Machine-learning estimates, not calculations

At the ML-r2SCAN+rVV10 level, Co(0001) on a Nb-terminated NbB2(0001) (aluminium diboride type) substrate (remark: this method has passed no lab check, and failed one on pairs that react) shows a work of interfacial separation per unit area of 5.26 J m-2.

At the ML-r2SCAN+rVV10 level, TiW(100) [Fd-3m] [bcc (100)] deposited on NaRhO2(10-14) [R-3m] (remark: this method failed a lab check: work of separation) shows an interface separation energy of 4.41 J m-2.

At the ML-r2SCAN+rVV10 level, YbIn(111) [Pm-3m] deposited on Re(10-10) [P63/mmc] shows an interface separation energy of 3.16 J m-2.

According to ML-r2SCAN+rVV10, LaPt2(110) [Fd-3m] deposited on LaRh2(100) [Fd-3m] has an interface separation energy of 2.94 J m-2.

According to ML-r2SCAN+rVV10, LaZn(110) [Pm-3m] deposited on Sr4P2O(001) [I4/mmm] (remark: this method failed a lab check: work of separation) has an interface separation energy of 0.98 J m-2.

According to ML-r2SCAN+rVV10, Sr3BiN(110) [Pm-3m] deposited on FeP2(010) [Pnnm] has an interface separation energy of 0.95 J m-2.

According to ML-r2SCAN+rVV10, BaAu2P4(001) [Fddd] deposited on BN(0001) [P63/mmc] has an interface separation energy of 0.3 J m-2.

At the ML-r2SCAN+rVV10 level, PrHg(110) [Pm-3m] deposited on CuAlS2(101) [I-42d] (remark: this method failed a lab check: work of separation) shows an interface separation energy of 1.57 J m-2.

At the ML-r2SCAN+rVV10 level, P63/mmc Ta2AlC(0001) on R-3m CsICl2(01-12) (remark: this method failed a lab check: work of separation) shows an interface separation energy of 2.49 J m-2.

According to ML-r2SCAN+rVV10, MgF2(100) [P42/mnm] deposited on RbCl(100) [Fm-3m] has an interface separation energy of 0.37 J m-2.

According to ML-r2SCAN+rVV10, NbN(10-10) [P-6m2] deposited on Al(111) [Fm-3m] has an interface separation energy of 1.98 J m-2.

According to ML-r2SCAN+rVV10, Fd-3m ZrW2(100) on P4/nmm Ta2Se(001) has an interface separation energy of 1.91 J m-2.

At the ML-r2SCAN+rVV10 level, P63/mmc Zn(0001) on P41212 SiO2(001) (remark: this method failed a lab check: work of separation) shows an interface separation energy of 1.11 J m-2.

At the ML-r2SCAN+rVV10 level, MoO2(100) [P42/mnm] deposited on PtF4(010) [Fdd2] (remark: this method failed a lab check: work of separation) shows an interface separation energy of 0.78 J m-2.

According to ML-r2SCAN+rVV10, NaBr(100) [Fm-3m] deposited on BaTiO3(100) [Amm2] has an interface separation energy of 1.06 J m-2.

According to ML-r2SCAN+rVV10, I4/mmm MoSi2(001) on P-31m PbSb2O6(11-20) (remark: this method failed a lab check: work of separation) has an interface separation energy of 2.66 J m-2.